Surrogate-model predictions for known or invented materials (not simulated directly):

Compound, Space group, Functional, Remark, Result
GeMn24Ni3O32Zn4, "I4/mmm, No. 139", ML-r²SCAN+U, -, elastic shear modulus 64 GPa
Cu(001) on Ca-ended CaZrO3(010) (orthorhombic perovskite structure), -, ML-r²SCAN+rVV10, this method failed a lab check, ideal work of separation 1.09 J m⁻²
"In0.4375Ga0.5625As0.5625P0.4375/InxAl1−xAs (x = 0.8125) heterostructure, pseudomorphic on GaAs(001)", -, ML-HSE06 with spin–orbit coupling, this method failed a lab check, ΔEc (In0.8125Al0.1875As relative to In0.4375Ga0.5625As0.5625P0.4375) -0.22 eV
"CdSe1−xTex (x = 0.9375)/MgTe heterostructure, pseudomorphic on CdTe(001)", -, ML-HSE06 with spin–orbit coupling, this method failed a lab check, ΔEv (CdSe0.0625Te0.9375 relative to MgTe) 0.65 eV
Ag3Au3Co9Ga4Zn9, "I4mm, No. 107", ML-r2SCAN, -, formation enthalpy -0.08 eV per atom
AlPa3, "Pm-3m, No. 221", "ML-r²SCAN, quasi-harmonic to first order", -, mean linear thermal expansion coefficient at 300 K from r2SCAN 9.4 10⁻⁶/K
HfPHO3 (2L), -, ML-r²SCAN+rVV10, this method failed a lab check, W_sep 0.382 J m⁻²
"Si1−xGex (x = 0.40625)/InxAl1−xP (x = 0.5) heterostructure, pseudomorphic on AlAs0.75Sb0.25(001)", -, ML-HSE06 with spin–orbit coupling, this method failed a lab check, ΔEc (In0.5Al0.5P relative to Si0.59375Ge0.40625) 0.49 eV